Surrogate-model predictions

{"formula": "C2/m Ni3Sn4(001) on P4/mbm V3B2(110)", "xc": "ML-r²SCAN+rVV10", "ideal work of separation [J/m^2]": 3.66}
{"formula": "F-43m ZnS(110) on P-3m1 CaMg2As2(0001)", "xc": "ML-r²SCAN+rVV10", "ideal work of separation [J/m^2]": 0.77}
{"formula": "Y2BiO2 (001) grown on YZn (100)", "xc": "ML-r²SCAN+rVV10", "ideal work of separation [J/m^2]": 2.64}
{"formula": "ZrRu (100) grown on Hf2Si (001)", "xc": "ML-r²SCAN+rVV10", "ideal work of separation [J/m^2]": 5.75}
{"formula": "SrTl (110) grown on Pt2Si3 (0001)", "xc": "ML-r²SCAN+rVV10", "ideal work of separation [J/m^2]": 2}
{"formula": "rhombohedral BaTiO3 (11-20) grown on Ca3AsN (100)", "xc": "ML-r²SCAN+rVV10", "ideal work of separation [J/m^2]": 0.95}
{"formula": "HfMo2 (100) grown on LaRh2 (100)", "xc": "ML-r²SCAN+rVV10", "ideal work of separation [J/m^2]": 5.3}
{"formula": "LaCu2 (0001) grown on YPt2 (111)", "xc": "ML-r²SCAN+rVV10", "ideal work of separation [J/m^2]": 3.08}
{"formula": "Pm-3n V3Sb(110) on Fm-3m HoAs(100)", "xc": "ML-r²SCAN+rVV10", "ideal work of separation [J/m^2]": 2.71}
{"formula": "MgB2 (10-10) grown on InSe (0001) (P6_3/mmc)", "xc": "ML-r²SCAN+rVV10", "remark": "this method failed a lab check: work of separation", "ideal work of separation [J/m^2]": 1.02}
{"formula": "Al (111) on Ti-terminated tetragonal perovskite-type PbTiO3 (100)", "xc": "ML-r²SCAN+rVV10", "remark": "this method failed a lab check: a work of adhesion's change between two substrates", "ideal work of separation [J/m^2]": 1.27}
{"formula": "WC (10-10) grown on Nb5Si3 (100)", "xc": "ML-r²SCAN+rVV10", "ideal work of separation [J/m^2]": 4.36}
{"formula": "Ba3SnO (100) grown on CaGeN2 (100)", "xc": "ML-r²SCAN+rVV10", "remark": "this method failed a lab check: work of separation", "ideal work of separation [J/m^2]": 2.02}
{"formula": "AgCl (110) grown on ZnSe (110)", "xc": "ML-r²SCAN+rVV10", "ideal work of separation [J/m^2]": 0.96}
{"formula": "P6/mmm YSi2(10-10) on P63/mmc MnAs(10-10)", "xc": "ML-r²SCAN+rVV10", "ideal work of separation [J/m^2]": 1.5}
{"formula": "Ca (111) on thortveitite-type Y2Si2O7 (111)", "xc": "ML-r²SCAN+rVV10", "remark": "this method failed a lab check: a work of adhesion's change between two substrates", "ideal work of separation [J/m^2]": 1.38}
{"formula": "P-3m1 SrZn2P2(10-11) on Pna21 MgSiN2(100)", "xc": "ML-r²SCAN+rVV10", "ideal work of separation [J/m^2]": 1.11}
{"formula": "Al (111) on rock salt-type CaO (110)", "xc": "ML-r²SCAN+rVV10", "remark": "this method failed a lab check: a work of adhesion's change between two substrates", "ideal work of separation [J/m^2]": 1.73}
{"formula": "NbSi2 (10-10) grown on Be (10-11)", "xc": "ML-r²SCAN+rVV10", "ideal work of separation [J/m^2]": 2.71}
{"formula": "Pd (110) grown on LaRh2 (110)", "xc": "ML-r²SCAN+rVV10", "ideal work of separation [J/m^2]": 4.26}
{"formula": "MgTi2O5 (001) grown on Rb2PtS2 (013)", "xc": "ML-r²SCAN+rVV10", "ideal work of separation [J/m^2]": 0.79}
{"formula": "TiAl (110) grown on AlAs (110)", "xc": "ML-r²SCAN+rVV10", "remark": "this method failed a lab check: work of separation", "ideal work of separation [J/m^2]": 1.79}
{"formula": "CoPt (100) grown on LaNi2 (100)", "xc": "ML-r²SCAN+rVV10", "ideal work of separation [J/m^2]": 3.74}
{"formula": "P63/mmc VP(10-10) on F-43m SiC(100)", "xc": "ML-r²SCAN+rVV10", "remark": "this method failed a lab check: work of separation", "ideal work of separation [J/m^2]": 4.49}
{"formula": "TiAl3 (101) grown on ZrSiS (001)", "xc": "ML-r²SCAN+rVV10", "ideal work of separation [J/m^2]": 1.52}
{"formula": "Al3Sc(111) on GeO2(0001) (quartz structure)", "xc": "ML-r²SCAN+rVV10", "remark": "this method failed a lab check: a work of adhesion's change between two substrates", "ideal work of separation [J/m^2]": 0.58}
{"formula": "Fe3Si (110) grown on V2MoO8 (010)", "xc": "ML-r²SCAN+rVV10", "remark": "this method failed a lab check: work of separation", "ideal work of separation [J/m^2]": 2.51}
{"formula": "Hf (0001) grown on hexagonal CdS (0001)B", "xc": "ML-r²SCAN+rVV10", "remark": "this method failed a lab check: work of separation", "ideal work of separation [J/m^2]": 3.25}
{"formula": "Ni3Sn4 (001) grown on Pd3Te2 (010)", "xc": "ML-r²SCAN+rVV10", "ideal work of separation [J/m^2]": 2.01}
{"formula": "TiW (110) [bcc (110)] grown on Pd2B (110)", "xc": "ML-r²SCAN+rVV10", "ideal work of separation [J/m^2]": 3.74}
{"formula": "V3B2 (100) grown on WC (11-20)", "xc": "ML-r²SCAN+rVV10", "ideal work of separation [J/m^2]": 5.05}
{"formula": "R-3m Pt3Te4(0001) on C2/m NbAs2(20-1)", "xc": "ML-r²SCAN+rVV10", "ideal work of separation [J/m^2]": 0.83}